Estimated by a model fitted to DFT

ML-estimated HSE06 run on zinc-blende GaSb, substitutional S on the Sb sublattice beside Al on the Ga site finished: binding energy of the +1 complex = 0.21 eV
surrogate HSE06 run on bulk 2H-WS2, Y substituting for W next to the W vacancy finished: association energy for Y_W(-1) + v_W(-1) → Y_W–v_W(-2) = 1.24 eV
ML-HSE06 run on monoclinic HfO2, nearest-neighbour configuration of the F-on-O substitution and Br substituting for O finished: energy released by the reaction Br_O(+1) + F_O(+1) → Br_O–F_O(+2) = 0.02 eV
ML-estimated HSE06 run on bixbyite In2O3, Sb on In's site next to a vacancy of O finished: stabilization energy of the pair in Sb_In(+2) + v_O(+2) → Sb_In–v_O(+4) = -1.56 eV
estimated r2SCAN run on InP in F-43m, interstitially diffusing Mo, q = 0, zinc-blende finished: kinetic barrier to long-range diffusion = 1.12 eV
estimated HSE06 run on Si in Fd-3m, migration of interstitial Hf, diamond-cubic, charge +4 finished: migration barrier = 1.74 eV
ML-predicted HSE06 run on wurtzite ZnO, extra, interstitial fluorine atom paired with interstitial nitrogen (remark: shallow levels aren't counted) finished: 0/-1 level, VBM-referenced = 1.98 eV
surrogate r2SCAN run on La2O3, interstitially diffusing Pd [+1], hexagonal finished: rate-limiting migration barrier = 0.78 eV
ML-estimated HSE06 run on diamond, interstitial Mn and the Zn_C substitutional defect side by side (remark: shallow levels aren't counted) finished: ε(+1/0) − E_V = 2.4 eV
ML-HSE06 run on orthorhombic Si2N2O, single Fe interstitial directly beside a single F atom replacing N (remark: shallow levels aren't counted) finished: (-1/-2) level measured from the valence band maximum = 5.6 eV
estimated r2SCAN run on NiSi2 in Fm-3m, Ge_Ni–V_Ni pair, fluorite-type finished: migration energy = 3.35 eV
ML-predicted HSE06 run on tetragonal SrTiO3, Cd_Sr substitution beside substitutional arsenic on the oxygen sublattice finished: association energy for As_O(+3) + Cd_Sr(0) → As_O–Cd_Sr(+3) = 0.76 eV
ML-estimated HSE06 run on LaAlO3 in R-3c, interstitial bromine diffusion, rhombohedral, charge +1 finished: long-range migration barrier = 1.59 eV
surrogate HSE06 run on monoclinic ZrO2 in P21/c, C on the O site paired with a Zn_Zr substitution (remark: shallow levels aren't counted) finished: +2/+1 charge-state transition energy above the VBM = 3.47 eV
ML-predicted HSE06 run on zinc-blende ZnSe, C_Se substitution next to a Se vacancy finished: binding energy (positive if they attract) (Fermi level at the conduction band's bottom) = 0.45 eV
ML-predicted HSE06 run on HfSiO4 in I41/amd, Ga-on-Hf substitution next to a single Al atom replacing Si finished: binding energy associated with Al_Si(0) + Ga_Hf(+1) → Al_Si–Ga_Hf(+1) = 0.83 eV